Q: What does ML-r2SCAN+rVV10 give for F-43m AlAs(110) on R-3m Bi2Te2Se(0001) (remark: this method failed a lab check)?
A: The work of separation is 0.23 J/m².

Task: estimate the ML-r2SCAN+rVV10 result for HfS₂(0001) [P3̄m1]/PdSe(001) [P4₂/mbc] (remark: this method failed a lab check).
Answer: work of separation 0.49 J/m²

Task: estimate the ML-r2SCAN+rVV10 result for Ba₂SnO₄(001) [I4/mmm]/HfGeO₄(001) [I4₁/a], fit 2 (remark: this method failed a lab check).
Answer: work of separation 0.87 J/m²

Q: What does ML-r2SCAN+rVV10 give for NiSb₂(010) [Pnnm]/Sr₃Ti₂O₇(001) [I4/mmm] (remark: this method failed a lab check)?
A: The work of separation is 0.44 J/m².

Q: What does ML-r2SCAN+rVV10 give for SiO₂(100) [I4̄2d]/SiO₂(110) [I4̄2d], fit 2 (remark: this method failed a lab check)?
A: The work of separation is 3.43 J/m².

Task: estimate the ML-r2SCAN+rVV10 result for GeO₂(100) [P4₂/mnm]/Pd(100) [Fm3̄m] (remark: this method failed a lab check).
Answer: work of separation 1.16 J/m²

Task: estimate the ML-r2SCAN+rVV10 result for SnO₂(101) [P4₂/mnm]/ScPt(111) [Pm3̄m], fit 4 (remark: this method failed a lab check).
Answer: work of separation 3.42 J/m²

Q: What does ML-r2SCAN+rVV10 give for P212121 ZnO2H2(010) on F-43m GaN(110) (remark: this method failed a lab check)?
A: The work of separation is 1.87 J/m².

Q: What does ML-r2SCAN+rVV10 give for R-3m LiRhO2(0001) on I4mm Pb2ZrTiO6(100) [perovskite (110)] (remark: this method failed a lab check)?
A: The work of separation is 1.13 J/m².

Task: estimate the ML-r2SCAN+rVV10 result for CdSnP₂(110) [I4̄2d]/CaCrO₄(100) [I4₁/amd] (remark: this method failed a lab check).
Answer: work of separation 0.60 J/m²

Q: What does ML-r2SCAN+rVV10 give for Th₂N₂Te(101) [I4/mmm]/Au(111) [Fm3̄m], fit 2 (remark: this method failed a lab check)?
A: The work of separation is 1.15 J/m².

Task: estimate the ML-r2SCAN+rVV10 result for LaSe(100) [Fm3̄m]/TiO₂(110) [P4₂/mnm] (remark: this method failed a lab check).
Answer: work of separation 1.68 J/m²